Machine-learning estimates, not calculations

formula; method; remark; result
rubidium sulfide (110)/barium fluoride (110) junction; ML-r2SCAN+rVV10; -; ideal work of separation (W_sep) 0.43 J m-2
silicon ditelluride (0001)/tantalum monoboride (001) junction; ML-r2SCAN+rVV10; -; ideal work of separation (W_sep) 2.2 J m-2
titanium dioxide (101) (rutile structure)–AgMg(110) interface; ML-r2SCAN+rVV10; this method failed a lab check: a work of adhesion's change between two substrates; separation work 1.48 J m-2
ScPdSb(110)/barium bismuthate (010) junction; ML-r2SCAN+rVV10; -; ideal work of separation (W_sep) 2.59 J m-2
copper(111)/Hf2Ge(211) junction; ML-r2SCAN+rVV10; -; ideal work of separation (W_sep) 3.3 J m-2
chromium(111)/titanium nitride (100) junction; ML-r2SCAN+rVV10; -; ideal work of separation (W_sep) 2.71 J m-2
gallium phosphide (100)/aluminum phosphide (100) junction; ML-r2SCAN+rVV10; -; ideal work of separation (W_sep) 2.38 J m-2
palladium(111)/α-W(110) junction; ML-r2SCAN+rVV10; -; ideal work of separation (W_sep) 5.31 J m-2
titanium carbide (100)/silver metasilicate (001) junction; ML-r2SCAN+rVV10; this method failed a lab check: work of separation; ideal work of separation (W_sep) 1.25 J m-2
Zn(0001) on Li2O(111) (antifluorite structure); ML-r2SCAN+rVV10; this method failed a lab check: a work of adhesion's change between two substrates; separation work 0.48 J m-2
I4/mmm CaO2(001) on P42/mnm MgF2(100); ML-r2SCAN+rVV10; -; ideal work of separation (W_sep) 0.27 J m-2
tantalum arsenide (103)/Hf3Te2(001) junction; ML-r2SCAN+rVV10; -; ideal work of separation (W_sep) 0.35 J m-2
Cu6Sn5(100)/rhodium(111) junction; ML-r2SCAN+rVV10; -; ideal work of separation (W_sep) 3.23 J m-2
yttrium fluoride (001) (β-YF3 structure)–titanium nitride (001) interface; ML-r2SCAN+rVV10; this method failed a lab check: a work of adhesion's change between two substrates; separation work 1.02 J m-2
palladium monosilicide (111)/MgPd(110) junction; ML-r2SCAN+rVV10; -; ideal work of separation (W_sep) 2.6 J m-2
P42/mnm CrO2(100) on R-3c Ni3C(10-14); ML-r2SCAN+rVV10; -; ideal work of separation (W_sep) 2.47 J m-2